Estimates, from a fitted model

For each compound: ML-estimated volume modulus [GPa]; ML-estimated Young's modulus [gigapascals]
PRb: 18.9, 23.3
Tl3SbO4: 23.4, 28.5
Ni4Sb6.3Sn5.7: 88, 115
VNdSe2O8: 61, 89
CrSeBr (Pmmn): 18.1, 39.5
Cd3Cs2I8: 11.0, 14.3
MgGeP2: 71, 87
Co8NbHf3 (P6_3/mmc): 196, 214
Cr3As2O8: 82, 119
Au5Sc2F21: 18.8, 30.9
TiBr: 34.3, 51
LaSbRh4O9: 169, 161
Ru0.8Pt0.2S1.97: 171, 227
LiClO3: 27.4, 38.6
In5PtDy: 77, 94
Y0.99Ca1.01NiF4: 79, 99
CuCaN3: 64, 82
P4H4BrNO6 (P6/mmm): 18.6, 29.2
MnNaSe3N3O: 19.0, 22.5
Pd2InLu: 118, 108
LiAgTe: 40.3, 40.6
Pt2MoO6: 239, 193
In2BeS4: 62, 66
CuSb: 71, 77
O4PRh: 85, 146
Ag3CoBa3P4: 60, 90
ErCI (C2/m): 38.1, 48.3
Cr5O6: 163, 175
LiCo0.99Ca0.01O2: 163, 234
CuPbO3: 54, 75
InBa2O4: 96, 103
ZrTl4Se2.4Te1.6: 25.1, 31.7